Properties predicted by machine learning

BiB<sub>4</sub>N<sub>4</sub> (P-3), (0001) surface / ML-DFT (r2SCAN) / surface energy 0.03 J/m²
ordered Mg<sub>0.5</sub>Cd<sub>0.5</sub>B<sub>4</sub>O<sub>7</sub> (Pmn2<sub>1</sub>) / ML-DFT (r2SCAN) / bulk modulus 189 GPa